Estimates for ideal, clean interfaces

gadolinium scandate (100)/barium metasilicate (001) stack by ML-r2SCAN+rVV10 → work of separation per unit area 1.18 J/m²
lead telluride (100)/trigonal germanium dioxide (011̄1) stack by ML-r2SCAN+rVV10 → work of separation per unit area 1.09 J/m²
Pm-3m Cu3Au(110) on R3m GeTe(11-20) by ML-r2SCAN+rVV10 (remark: this method failed a lab check: work of separation) → work of separation per unit area 1.58 J/m²
hafnium (0001)/KNdS₂ (101̄4) stack by ML-r2SCAN+rVV10 (remark: this method failed a lab check: work of separation) → work of separation per unit area 1.4 J/m²
ErAuSn (110)/Ca₄P₂O (001) stack by ML-r2SCAN+rVV10 → work of separation per unit area 1.34 J/m²
platinum digermanide (110)/dititanium carbide (100) stack by ML-r2SCAN+rVV10 → work of separation per unit area 2.58 J/m²
Ti₅Al₂C₃ (0001)/Mn₂Au (110) stack by ML-r2SCAN+rVV10 → work of separation per unit area 3.51 J/m²
P63/mmc LaSeF(10-14) on F-43m ZnTe(100) by ML-r2SCAN+rVV10 → work of separation per unit area 0.6 J/m²
TiAl(101) on MgTiO3(10−14) (ilmenite structure) by ML-r2SCAN+rVV10 (remark: this method failed a lab check: a work of adhesion's change between two substrates) → interface separation energy 1.67 J/m²
LaCu₂ (101̄1)/titanium carbide (100) stack by ML-r2SCAN+rVV10 → work of separation per unit area 2.22 J/m²
titanium disilicide (021) [Cmcm]/lead (100) stack by ML-r2SCAN+rVV10 → work of separation per unit area 1.27 J/m²
Pm-3n Mo3Si(111) on F-43m BAs(111)B by ML-r2SCAN+rVV10 (remark: this method failed a lab check: work of separation) → work of separation per unit area 3.81 J/m²
HfRu (110)/copper indium sulfide (110) stack by ML-r2SCAN+rVV10 (remark: this method failed a lab check: work of separation) → work of separation per unit area 2.42 J/m²
iron monoboride (110)/PdCoO₂ (0001) stack by ML-r2SCAN+rVV10 → work of separation per unit area 4.44 J/m²
Zr₃Ge (100)/lithium bromide (100) stack by ML-r2SCAN+rVV10 (remark: this method failed a lab check: work of separation) → work of separation per unit area 0.82 J/m²
antimony (0001)/sodium oxide (111) by ML-r2SCAN+rVV10 (remark: this method failed a lab check: a work of adhesion's change between two substrates) → interface separation energy 0.34 J/m²
LiGa (100)/sodium chloride (100) stack by ML-r2SCAN+rVV10 (remark: this method failed a lab check: work of separation) → work of separation per unit area 0.3 J/m²
TaNi₃ (100)/gallium (100) stack by ML-r2SCAN+rVV10 → work of separation per unit area 3.32 J/m²
indium (001)/Y₅Si₃ (101̄0) stack by ML-r2SCAN+rVV10 → work of separation per unit area 2.15 J/m²
AuZn (100)/neodymium monosulfide (100) stack by ML-r2SCAN+rVV10 → work of separation per unit area 1.61 J/m²
thorium (100)/RbO (013) stack by ML-r2SCAN+rVV10 (remark: this method failed a lab check: work of separation) → work of separation per unit area 0.52 J/m²
zirconium silicon sulfide (001)/ferroelectric orthorhombic zirconia (110) stack by ML-r2SCAN+rVV10 (remark: this method failed a lab check: work of separation) → work of separation per unit area 0.51 J/m²
YIr₂ (111)/cubic zirconia (111) stack by ML-r2SCAN+rVV10 (remark: this method failed a lab check: work of separation) → work of separation per unit area 1.96 J/m²
P6/mmm CoSn(20-21) on Fm-3m Ni(111) by ML-r2SCAN+rVV10 → work of separation per unit area 3.18 J/m²